Estimated by a model fitted to DFT

YGa2(10-11) (P6/mmm)/NiAl(110) (Pm-3m) was studied in ML-estimated r2SCAN+rVV10, where its work of separation W_sep equals 2.46 J/m².
MgAl2C2(0001) (P-3m1)/PrOI(001) (P4/nmm) was studied in ML-estimated r2SCAN+rVV10, where its work of separation W_sep equals 0.25 J/m².
Within ML-estimated r2SCAN+rVV10, Ti8C5(01-12) (R-3m)/SnF3(100) (Fm-3m) (remark: this method failed a lab check: work of separation) is found to have a work of separation W_sep of 3.12 J/m².
ZnSnAs2(110) (I-42d)/Pr2O2Te(103) (I4/mmm) was studied in ML-estimated r2SCAN+rVV10, where its work of separation W_sep equals 0.76 J/m².
Within ML-estimated r2SCAN+rVV10, Ti5Si4(001) (P41212)/CdS(10-10) (P63mc) (remark: this method failed a lab check: work of separation) is found to have a work of separation W_sep of 1.82 J/m².
a CoAl(110) coating on In2O3(0001) (corundum structure) was studied in ML-estimated r2SCAN+rVV10 (remark: this method failed a lab check: a work of adhesion's change between two substrates), where its work of separation W_sep equals 1.76 J/m².
R32 Ni3Se2(10-11) on Fm-3m SrS(100) was studied in ML-estimated r2SCAN+rVV10 (remark: this method failed a lab check: work of separation), where its work of separation W_sep equals 0.97 J/m².
FeNi(100) (P4/mmm)/Tc(0001) (P63/mmc) was studied in ML-estimated r2SCAN+rVV10, where its work of separation W_sep equals 4.52 J/m².
VN(100) (Fm-3m)/Ni3Sn4(001) (C2/m) was studied in ML-estimated r2SCAN+rVV10, where its work of separation W_sep equals 1.46 J/m².
SiSe2(110) (Ibam)/AlInAs2(001) (P-4m2) [zincblende (100)] was studied in ML-estimated r2SCAN+rVV10, where its work of separation W_sep equals 0.29 J/m².
Within ML-estimated r2SCAN+rVV10, DyH2(110) (Fm-3m)/MgTi2O5(001) (Cmcm) (remark: this method failed a lab check: work of separation) is found to have a work of separation W_sep of 1.77 J/m².
BeF2(10-11) (P3121)/Na3Sb(0001) (P63/mmc) was studied in ML-estimated r2SCAN+rVV10, where its work of separation W_sep equals 0.68 J/m².
Within ML-estimated r2SCAN+rVV10, KZnF3(110) (Pm-3m)/LaFeO3(100) (Pnma) is found to have a work of separation W_sep of 1.97 J/m².
Within ML-estimated r2SCAN+rVV10, MgAu(100) (Pm-3m)/LaRh2(111) (Fd-3m) is found to have a work of separation W_sep of 2.42 J/m².
P4/mmm TiAl(110) on Pm-3m BaMoO3(100) was studied in ML-estimated r2SCAN+rVV10, where its work of separation W_sep equals 3.56 J/m².
Within ML-estimated r2SCAN+rVV10, Cr(110) (Im-3m)/PdAs2(110) (Pa-3) is found to have a work of separation W_sep of 3.03 J/m².
Within ML-estimated r2SCAN+rVV10, I4/mmm Rb2CaH4(001) on Pnma LaBO3(101) is found to have a work of separation W_sep of 0.4 J/m².
Within ML-estimated r2SCAN+rVV10, AcCl3(10-10) (P63/m)/LiC(112) (Immm) is found to have a work of separation W_sep of 0.36 J/m².
Within ML-estimated r2SCAN+rVV10, Pm-3m Ni3Si(100) on Fm-3m Pt(100) is found to have a work of separation W_sep of 4.91 J/m².
Within ML-estimated r2SCAN+rVV10, PdGa(111) (P213)/Rh2P(111) (Fm-3m) is found to have a work of separation W_sep of 3.07 J/m².
Within ML-estimated r2SCAN+rVV10, Hf2Te(100) (C2/m)/Ti3Se4(10-10) (P63/m) is found to have a work of separation W_sep of 1.79 J/m².
Within ML-estimated r2SCAN+rVV10, TaAs2(10-1) (C2/m)/Cd(0001) (P63/mmc) is found to have a work of separation W_sep of 0.9 J/m².
Within ML-estimated r2SCAN+rVV10, Nb2B3(010) (Cmcm)/B(01-12) (R-3m) (remark: this method failed a lab check: work of separation) is found to have a work of separation W_sep of 4.17 J/m².
Pt2Si(101) (I4/mmm)/AgAlSe2(101) (I-42d) was studied in ML-estimated r2SCAN+rVV10 (remark: this method failed a lab check: work of separation), where its work of separation W_sep equals 1.24 J/m².
TaB(111) (Cmcm)/SrBi2O4(100) (C2/m) was studied in ML-estimated r2SCAN+rVV10 (remark: this method failed a lab check: work of separation), where its work of separation W_sep equals 1.14 J/m².
Within ML-estimated r2SCAN+rVV10, a Hf(0001) coating on Ni2Si(101) (Co2Si type) (remark: this method has passed no lab check, and failed one on pairs that react) is found to have a work of separation W_sep of 4.46 J/m².
Within ML-estimated r2SCAN+rVV10, P42/mnm MoO2(001) on P63/mmc Ru(0001) is found to have a work of separation W_sep of 2.16 J/m².
Within ML-estimated r2SCAN+rVV10, Na2PtO2(001) (Immm)/Bi2S3(100) (Pnma) is found to have a work of separation W_sep of 0.43 J/m².
LaSn3(100) (Pm-3m)/WSe2(0001) (P63/mmc) was studied in ML-estimated r2SCAN+rVV10 (remark: this method failed a lab check: work of separation), where its work of separation W_sep equals 0.72 J/m².
Within ML-estimated r2SCAN+rVV10, V3Si(100) (Pm-3n)/K3OI(100) (Pm-3m) (remark: this method failed a lab check: work of separation) is found to have a work of separation W_sep of 1.98 J/m².
Within ML-estimated r2SCAN+rVV10, Co2MnSi(111) (Fm-3m)/Ga(100) (Cmce) is found to have a work of separation W_sep of 3.41 J/m².
Within ML-estimated r2SCAN+rVV10, ZrPtGe(001) (Pnma)/PtSb(10-11) (P63/mmc) is found to have a work of separation W_sep of 2.88 J/m².